Machine-learning estimates, not calculations

crystal  method  remark  result
Y(0001) on top of MgSiN$_2$(100)  ML-r2SCAN+rVV10  this method failed its lab check  work of interfacial separation per unit area 2.47 J/m^2
R-3c GaF3(0001) on P63/mmc WS2(0001)  ML-r2SCAN+rVV10  -  interface separation energy 0.17 J/m^2
WC(10$\bar{1}$1)/TbHg(110) interface  ML-r2SCAN+rVV10  -  interface separation energy 3.18 J/m^2
C2/m TaSb2(10-1) on Fd-3m LuIr2(111)  ML-r2SCAN+rVV10  -  interface separation energy 2.33 J/m^2
V$_6$Si$_5$(010)/ZrCl$_2$(0001) interface  ML-r2SCAN+rVV10  this method failed a lab check: work of separation  interface separation energy 0.3 J/m^2
RuO$_2$(100)/LaRh(010) interface  ML-r2SCAN+rVV10  -  interface separation energy 2.64 J/m^2
tetragonal MoO$_2$(100)/BaGeO$_3$(001) interface  ML-r2SCAN+rVV10  this method failed a lab check: work of separation  interface separation energy 0.5 J/m^2
YF$_3$(010)/AgInSe$_2$(101) interface  ML-r2SCAN+rVV10  -  interface separation energy 0.37 J/m^2
P-6m2 ZrTe(11-20) on Fm-3m Pd(100)  ML-r2SCAN+rVV10  -  interface separation energy 3.15 J/m^2
PdGe(011)/YCrO$_3$(001) interface  ML-r2SCAN+rVV10  this method failed a lab check: work of separation  interface separation energy 1.28 J/m^2
V$_2$GaC(10$\bar{1}$0)/AlWO$_4$(20$\bar{1}$) interface  ML-r2SCAN+rVV10  this method failed a lab check: work of separation  interface separation energy 1.73 J/m^2
NbIr$_3$(111)/HfIr$_3$(100) interface  ML-r2SCAN+rVV10  -  interface separation energy 5.56 J/m^2
FeAl$_3$Si$_2$(110)/VNi$_3$(101) interface  ML-r2SCAN+rVV10  -  interface separation energy 4.44 J/m^2
AgMg(110) on top of MoN-terminated MoN(11$\bar{2}$0)  ML-r2SCAN+rVV10  this method has passed no lab check, and failed one on pairs that react  work of interfacial separation per unit area 2.34 J/m^2
orthorhombic CaSnO$_3$(100)/Ag$_2$SO$_4$(011) interface  ML-r2SCAN+rVV10  -  interface separation energy 1.09 J/m^2
TaB(010)/InI(010) interface  ML-r2SCAN+rVV10  this method failed a lab check: work of separation  interface separation energy 2.03 J/m^2
P63/mmc Zr2InN(0001) on I-4 Ni3P(101)  ML-r2SCAN+rVV10  -  interface separation energy 4.66 J/m^2
I4/mcm Zr2Ni(110) on P6/mmm FeSn(10-10)  ML-r2SCAN+rVV10  -  interface separation energy 3.54 J/m^2
ScAl$_3$(100)/Y$_2$C(10$\bar{1}$4) interface  ML-r2SCAN+rVV10  -  interface separation energy 2.08 J/m^2
PtSe$_2$(0001)/Sb$_2$Te$_3$(0001) interface  ML-r2SCAN+rVV10  this method failed a lab check: work of separation  interface separation energy 0.31 J/m^2
LaCu$_2$(10$\bar{1}$0)/V$_2$AlC(10$\bar{1}$0) interface  ML-r2SCAN+rVV10  -  interface separation energy 2.23 J/m^2
IrGe$_4$(10$\bar{1}$1)/Ti$_3$B$_4$(001) interface  ML-r2SCAN+rVV10  -  interface separation energy 2.96 J/m^2
BaSrTi$_2$O$_6$(110) [perovskite (100)]/PtP$_2$(100) interface  ML-r2SCAN+rVV10  -  interface separation energy 1.51 J/m^2
Fe(111)/IrGe(011) interface  ML-r2SCAN+rVV10  -  interface separation energy 3.41 J/m^2
Mo(110)/cubic CdSe(100) interface  ML-r2SCAN+rVV10  this method failed a lab check: work of separation  interface separation energy 2.42 J/m^2
Au(100)/CsS(011) interface  ML-r2SCAN+rVV10  this method failed a lab check: work of separation  interface separation energy 0.46 J/m^2
FeP$_2$(010)/RbYS$_2$(10$\bar{1}$4) interface  ML-r2SCAN+rVV10  -  interface separation energy 0.49 J/m^2
Ag$_3$Sn(100)/Ti$_2$AlN(0001) interface  ML-r2SCAN+rVV10  -  interface separation energy 3.65 J/m^2
CsO(011)/FeAs$_2$(010) interface  ML-r2SCAN+rVV10  -  interface separation energy 0.4 J/m^2
Pt$_2$Ge(10$\bar{1}$0)/CoPt(100) interface  ML-r2SCAN+rVV10  -  interface separation energy 3.56 J/m^2
HfN(100)/YGe$_3$(010) interface  ML-r2SCAN+rVV10  -  interface separation energy 2.58 J/m^2
Nb(110) on top of VB(101)  ML-r2SCAN+rVV10  this method has passed no lab check, and failed one on pairs that react  work of interfacial separation per unit area 4.67 J/m^2